The numbers that follow are not calculations or measurements: all are machine-learned estimates of what the specified method would give. Some random noise has been added.

The table lists the surrogate DFT-r2SCAN relaxed work of separation (impurity left on the energetically preferred surface) for the Cu(001)-on-Fe2P-structured Pd2Si(11-21) interface carrying H at a coverage of 0.88 ML (remark: not checked against measurements) as 1.4 J m-2.
In surrogate DFT-r2SCAN, the interface segregation energy (referenced to the dopant inside the semiconductor, negative if the best interface site attracts it) associated with C on the Ge sublattice at the interface of Pd5In3 on Ge(100) (remark: an idealized interface) is -0.9 eV.
[surrogate DFT-HSE06] The pair binding energy for neutral pair from neutral constituents (energy released on pairing) for the Bi–P complex (BiTe–PTe) in zinc blende ZnTe is about 0.2 eV.
Modelling Ta at an interstitial site neighboring Zr at an interstitial site in zinc-blende Si0.5Ge0.5 (an ordered alloy) with surrogate DFT-HSE06, one finds that the association energy (positive if bound) for neutral defects is 1.36 eV.
For one Ga atom in place of a host Si atom where ErS (relaxed from COD 1527342) meets Si(111) (remark: an idealized interface), the segregation energy per dopant atom expected from surrogate DFT-r2SCAN is about -0.23 eV.
The surrogate DFT-HSE06 data give the stepwise interstitial binding energy for the defect in diamond cubic Si made by adding the Ag interstitial to a vacancy with two Te on neighbouring lattice sites (remark: all defects neutral) as 3.2 eV.
If surrogate DFT-HSE06 is used for interstitial N next to interstitial Zr in wurtzite ZnO (P63mc), the resulting E_bind (energy released on pairing) for neutral defects is about 4.43 eV.
Here the binding energy Eb (neutral pair from neutral constituents, positive means attraction) for La replacing Ge complexed with vanadium replacing Ge in zinc-blende SiGe (ordered alloy) is given by surrogate DFT-HSE06 as about 2.19 eV.
With exchange and correlation described by surrogate DFT-r2SCAN, the segregation energy (final minus initial energy as the dopant leaves the semiconductor interior for the best interface site) for Ti at an interstitial site sitting between the La film and the Si(100) surface (remark: an idealized interface) is about -1.09 eV.
At the surrogate DFT-HSE06 level, the binding energy E_b (neutral defects, energy cost of separating the pair) for the complex formed by Bi at the Si position and interstitial Pd in zinc blende Si0.5Ge0.5 (atomically ordered alloy) is 0.31 eV.
Modelling an extra F atom between lattice sites at the boundary between Si(100) and a film of amorphous Zr0.9Y0.1O1.95 (remark: an idealized interface; a learned potential made the glass) with surrogate DFT-r2SCAN, one finds that the segregation energy (dopant energy at the best interface site minus that inside the semiconductor) is about -2.9 eV.
The surrogate DFT-r2SCAN data give the relaxed adhesion energy (work per area to split the interface, minimized over which surface keeps the impurity) for an overlayer of Cu(111) on TiO2(110) (rutile type) with 3.9 atoms/nm² of B at the buried interface (remark: not checked against measurements) as about 1.3 J m-2.
Surrogate DFT-HSE06 puts the binding energy (positive if they attract) (between neutral defects) for the Cl_{O}–Ag_{i} complex in rhombohedral LAO at about -0.10 eV.
The surrogate DFT-r2SCAN interface segregation energy for one Be atom in place of a host Si atom placed at the PtGe-on-Si(111) interface (remark: an idealized interface) is -1.9 eV.
The relaxed work of separation (cost per unit area of detaching the film, with the impurity on the more favourable face) obtained with surrogate DFT-r2SCAN for the Sc(0001)-on-sinoite-structured Si2N2O(110) interface carrying H at a dose of 1.4e15 cm^-2 (remark: not checked against measurements) is 1.7 J m-2.
For the Mn–C complex (MnLa–CO) in hexagonal lanthanum sesquioxide (P-3m1, #164), the binding energy of the complex (neutral pair from neutral constituents, > 0 is attractive) at the surrogate DFT-HSE06 level of theory is 2.99 eV.
